Learned estimates of DFT results for real and hypothetical materials:

formula  method  remark  unrelaxed work of adhesion [J m⁻²]
crystalline ZrAlC2 gate electrode on Al2O3, interfacial oxygen 4.5 nm⁻²  ML-r2SCAN  a learned potential made the glass  2.5
Mg3Ba gate electrode on HfO2, interfacial oxygen 4.5 nm⁻²  ML-r2SCAN  a learned potential made the glass  2.8
Ir3Nb gate electrode on SiO2  ML-r2SCAN  a learned potential made the glass  1.1
Al3Ta gate electrode on Al2O3, interfacial oxygen 7 nm⁻²  ML-r2SCAN  a learned potential made the glass  2.2
Mo3Ru on amorphous HfO2 with 4.5 O/nm² between them  ML-r2SCAN  a learned potential made the glass  3.1
Zr3Ba gate electrode on HfSiO4, interfacial oxygen 2 nm⁻²  ML-r2SCAN  a learned potential made the glass  2.3
largely disordered PbPd gate electrode on HfO2  ML-r2SCAN  a learned potential made the glass  0.3
LuRu gate electrode on Al2O3  ML-r2SCAN  a learned potential made the glass  3.0
Ru3Ca gate electrode on ZrO2  ML-r2SCAN  a learned potential made the glass  2.7
largely disordered HfCd on amorphous HfO2 with 4.5 O/nm² between them  ML-r2SCAN  a learned potential made the glass  3.7
crystalline Zr3MoC4 gate electrode on Al2O3  ML-r2SCAN  a learned potential made the glass  1.4
FeMo gate electrode on ZrO2  ML-r2SCAN  a learned potential made the glass  2.9
crystalline Zr3Cr gate electrode on ZrO2, interfacial oxygen 4.5 nm⁻²  ML-r2SCAN  a learned potential made the glass  3.7
crystalline Al3Ta on amorphous HfO2  ML-r2SCAN  a learned potential made the glass  2.1
TiY gate electrode on SiO2  ML-r2SCAN  a learned potential made the glass  3.2
BaTa gate electrode on HfSiO4  ML-r2SCAN  a learned potential made the glass  2.3